These calculated values have been blurred a little, so none is exact

Q: What does approximate hybrid DFT (HSE06) give for C on Al's site next to Zr on Al's site in alpha-Al2O3 (R-3c)?
A: The binding energy (positive if they attract) (C_Al(+1) + Zr_Al(+1) → C_Al–Zr_Al(+2)) is 0.6 eV.

Q: What does approximate hybrid DFT (HSE06) give for a La–Y defect pair (LaHf–YHf) in hafnon (HfSiO₄)?
A: The binding energy (positive if they attract) (La_Hf(0) + Y_Hf(-1) → La_Hf–Y_Hf(-1)) is 0.06 eV.

Q: What does approximate hybrid DFT (HSE06) give for Mg on Zr's site next to Ti on Zr's site in monoclinic ZrO2 (P21/c) (remark: the host may rearrange around Mg_Zr–Ti_Zr(+2); the host may rearrange around Mg_Zr(+1))?
A: The binding energy (positive if they attract) (Mg_Zr(+1) + Ti_Zr(+1) → Mg_Zr–Ti_Zr(+2)) is -0.37 eV.

Task: estimate the approximate hybrid DFT (HSE06) result for an Al–Hf defect pair (AlZn–HfIn) in InGaZnO₄ (P2/m) (an ordered alloy).
Answer: binding energy (positive if they attract) (Fermi level at the valence band's top) 0.13 eV

Q: What does approximate hybrid DFT (HSE06) give for an In–Zn defect pair (InSi–ZnSi) in Si-I?
A: The transition level above valence band (0/-1) is 0.34 eV.

Q: What does approximate hybrid DFT (HSE06) give for the O self-interstitial (Oᵢ) in monoclinic HfO₂?
A: The transition level below conduction band (+1/0) is 4.73 eV.

Q: What does approximate hybrid DFT (HSE06) give for a F–Si defect pair (FO–SiHf) in ordered Hf₀.₅Zr₀.₅O₂ (Pc) (an ordered alloy)?
A: The transition level below conduction band (+1/-1) is 0.3 eV.

Task: estimate the approximate hybrid DFT (HSE06) result for Si on Y's site next to Si on Y's site in cubic Y2O3 (Ia-3).
Answer: binding energy (positive if they attract) (Si_Y(+1) + Si_Y(+1) → Si_Y–Si_Y(+2)) 0.76 eV

Q: What does approximate hybrid DFT (HSE06) give for a C–In defect pair (CN–InGa) in wurtzite GaN (P6₃mc)?
A: The transition level below conduction band (0/-1) is 1.74 eV.

Task: estimate the approximate DFT (r2SCAN) result for interstitial Hf diffusion in zinc-blende BN (net charge +4).
Answer: migration barrier (in all three dimensions) 4.39 eV

Q: What does approximate hybrid DFT (HSE06) give for a pair made of a substitutional P impurity at the Si site and a substitutional vanadium impurity at the Si site in 4H-SiC?
A: The binding energy (positive if they attract) (P_Si(+1) + vanadium_Si(+1) → P_Si–vanadium_Si(+2)) is -0.49 eV.

Task: estimate the approximate hybrid DFT (HSE06) result for B on Si's site next to C on N's site in Si2N2O (Cmc21) (remark: B_Si–C_N can rearrange into a lower defect).
Answer: binding energy (positive if they attract) (B_Si(-1) + C_N(0) → B_Si–C_N(-1)) 0.25 eV

Q: What does approximate hybrid DFT (HSE06) give for a Ta–Zn defect pair (TaSn–ZnSn) in cassiterite (SnO₂)?
A: The binding energy (positive if they attract) (Ta_Sn(+1) + Zn_Sn(-2) → Ta_Sn–Zn_Sn(-1)) is 1.91 eV.

Task: estimate the approximate hybrid DFT (HSE06) result for Be on Ga's site next to Li on Ga's site in β-Ga2O3 (C2/m).
Answer: binding energy (positive if they attract) (between neutral defects) 0.63 eV

Q: What does approximate DFT (r2SCAN) give for diffusion of Ti-site Au via Ti vacancies in hcp Ti?
A: The migration barrier (within the (0 0 1) plane) is 1.22 eV.

Q: What does approximate hybrid DFT (HSE06) give for a C–Hf defect pair (CO–HfSi) in low quartz (SiO₂)?
A: The binding energy (positive if they attract) (C_O(0) + Hf_Si(0) → C_O–Hf_Si(0)) is -0.17 eV.